Machine-learning estimates, not calculations

When interstitial Sn diffusion in silicon (charge state +1) is calculated with estimated HSE, the migration barrier is 1.06 eV.
We ran ML-predicted HSE on interstitial B diffusion in zirconia (space group P21/c) (monoclinic, charge state -1) and found that its migration barrier is 1.64 eV.
We ran ML-predicted HSE on a Zn vacancy paired with Li at an interstitial site (V_{Zn}–Li_{i}) in zinc oxide (remark: shallow levels aren't counted) and found that its (0/+1) donor level above the valence band is 0.08 eV.
When interstitial H diffusion in As2GaIn (space group P-4m2) (ordered zinc-blende, charge state -1) is calculated with ML-estimated HSE, the migration barrier is 0.75 eV.
When Hf on the Si site paired with Be at an interstitial site (Hf_{Si}–Be_{i}) in beta-silicon nitride (space group P63/m) is calculated with ML-predicted HSE (remark: shallow levels aren't counted), the (−2/−1) double acceptor level above the valence band is 4.88 eV.
We ran estimated HSE on interstitial Hf diffusion in yttrium fluoride (space group Pnma) (orthorhombic, charge state +4) and found that its migration barrier is 2.4 eV.
When Li on the Ga site paired with P on the Ga site (LiGa–PGa) in monoclinic gallium oxide is calculated with ML-estimated HSE, the Eb (neutral pair from neutral constituents, positive means attraction) is 6.37 eV.
We ran ML-estimated r²SCAN on the Si–vacancy pair moving on the Ga sublattice in gallium antimonide (charge state -2) and found that its migration barrier is 1.85 eV.
We ran surrogate HSE on Lu on the Hf site paired with Ti on the Hf site (LuHf–TiHf) in hafnium oxide (space group Pca21) (remark: shallow levels aren't counted) and found that its (0/+1) donor level above the valence band is 0.56 eV.
We ran ML-HSE on Mn on the La site paired with Na on the La site (MnLa–NaLa) in hexagonal lanthanum oxide and found that its Eb (Mn_{La}^• + Na_{La}^× ⇌ (Mn_{La}-Na_{La})^•, positive means attraction) is 0.67 eV.
When interstitial N diffusion in silicon carbide (space group F-43m) (3C, charge state -1) is calculated with surrogate r²SCAN, the migration barrier is 2.32 eV.
We ran surrogate HSE on Ga on the In site paired with Li on the In site (GaIn–LiIn) in bixbyite indium oxide (remark: shallow levels aren't counted) and found that its (−2/−1) double acceptor level above the valence band is 1.43 eV.
When F on As's site next to N on As's site in zinc-blende GaAs (space group F-43m) is calculated with estimated HSE (remark: shallow levels aren't counted), the (−2/0) transition level above the valence band is 1.31 eV.
When a P vacancy paired with Fe at an interstitial site (V_{P}–Fe_{i}) in indium phosphide is calculated with surrogate HSE, the Eb (V_{P}^• + Fe_{i}^• ⇌ (V_{P}-Fe_{i})^••, positive means attraction) is 0.56 eV.
We ran ML-predicted HSE on a vacancy of O next to interstitial Cu in alpha-quartz SiO2 (space group P3221) (remark: shallow levels aren't counted) and found that its (0/+1) donor level above the valence band is 5.53 eV.
When I migration by the vacancy mechanism in SrTiO3 (space group I4/mcm) (tetragonal, on O's site, paired with a vacancy of O, charge +3) is calculated with ML-estimated HSE, the migration barrier is 1.14 eV.